Estimates from a network trained on simulations for possibly hypothetical materials (not first-principles results).

Calculations on the interface between WB and β-Ga2O3 (001) with ML-r²SCAN yield an interface energy of 2.32 J m⁻².

Calculations on monoclinic K2TlMoF6 (#14) with ML-r2SCAN+U+rVV10 yield a hole eff. mass of 10.2 m₀.

With ML-r2SCAN+rVV10, we obtain for orthorhombic SrAg2GeTe4 (#23) an estimated band gap of 0.00 eV.

Calculations on the (100) surface of Zn2InSbS2 (Imm2) with ML-r²SCAN yield a γ_surf of 0.41 J m⁻².

With ML-r²SCAN, we obtain for InGaSb2 (C2/m) a plasma frequency of 3.72 eV.

With ML-r²SCAN, we obtain for Ba4(CN2)N2 (Pnma) a ΔHf of -0.77 eV/atom.

Calculations on Sc3Au2Ga (P4/mmm) with ML-r²SCAN yield a plasma frequency of 4.30 eV.

Calculations on C6H4TiNO2Sn (C2/c) with ML-r2SCAN+rVV10 yield a hole eff. mass of 5.2 m₀.